Estimates for ideal, clean interfaces

ML-predicted r2SCAN+rVV10 predicts that P63/mcm Sc5Si3(0001) on Fm-3m CaO(100) (remark: this method failed a lab check: work of separation) has a work of interfacial separation of 1.29 J/m2. ML-predicted r2SCAN+rVV10 predicts that Na(110) on NiSi(011) (MnP structure) (remark: this method has passed no lab check, and failed one on pairs that react) has a work of separation (WoS) of 1.61 J/m2.